Machine-learning estimates, not calculations

## Im-3m Nb(110) on P6/mmm ThNi2(0001)
ML-estimated r2SCAN+rVV10 results
work of separation per unit area: 4.51 J/m2